Estimates from a network trained on simulations for real and hypothetical materials (not calculations):

formula  method  remark  barrier height Φ_Bn [eV]
P42/mnm TaO2(101) on Pbcn MgNb2O6(100)  ML-r²SCAN+rVV10 with HSE06 band edges  this method failed a lab check  0.48
TlAsS₂(001) [P2₁/c] contacted by Bi(0001) [R-3m]  ML-r²SCAN+rVV10 with HSE06 band edges  this method failed a lab check  0.70
P63/mcm Ta5N6(10-10) on R-3m KDyS2(0001)  ML-r²SCAN+rVV10 with HSE06 band edges  this method failed a lab check; 4f levels left out  1.43
Rb₂SnCl₆(100) [Fm-3m] contacted by ZrC(100) [Fm-3m]  ML-r²SCAN+rVV10 with HSE06 band edges  this method failed a lab check  0.49
ScAlN₂(100) [Pmc2₁] [wurtzite (11-20)] contacted by ZrN(100) [Fm-3m]  ML-r²SCAN+rVV10 with HSE06 band edges  this method failed a lab check  1.48
Bi₂Te₃(0001) [R-3m] contacted by IrGe(001) [Pnma]  ML-r²SCAN+rVV10 with HSE06 band edges  this method failed a lab check  -0.68
Pm-3m TmAu(110) on I-4 ZnAl2Se4(100)  ML-r²SCAN+rVV10 with HSE06 band edges  this method failed a lab check; 4f levels left out  1.20
MgCN₂(01-12) [R-3m] contacted by CuAu₃(110) [Pm-3m]  ML-r²SCAN+rVV10 with HSE06 band edges  this method failed a lab check  2.69
KBrO₃(11-20) [R3m] contacted by Au(111) [Fm-3m]  ML-r²SCAN+rVV10 with HSE06 band edges  this method failed a lab check  1.91
P213 CoSi(110) on R-3m RbLaSe2(10-14)  ML-r²SCAN+rVV10 with HSE06 band edges  this method failed a lab check  1.15
ZnTe(110) [F-43m] contacted by HfB₂(0001) [P6/mmm]  ML-r²SCAN+rVV10 with HSE06 band edges  this method failed a lab check  0.63
Pm-3m LuPd(110) on Fd-3m C(111)  ML-r²SCAN+rVV10 with HSE06 band edges  this method failed a lab check  4.30
P63/mmc Mg(0001) on P-43m Cu3TaTe4(100), fit 2  ML-r²SCAN+rVV10 with HSE06 band edges  this method failed a lab check  0.52
Cr₂O₃(0001) [R-3c] contacted by Ta(110) [Im-3m]  ML-r²SCAN+rVV10 with HSE06 band edges  this method failed a lab check  1.31
Pm-3m FeCo(110) on F-43m GaN(110)  ML-r²SCAN+rVV10 with HSE06 band edges  this method failed a lab check  0.90
CdS(111)A [F-43m] contacted by TaNi₂(001) [I4/mmm]  ML-r²SCAN+rVV10 with HSE06 band edges  this method failed a lab check  0.48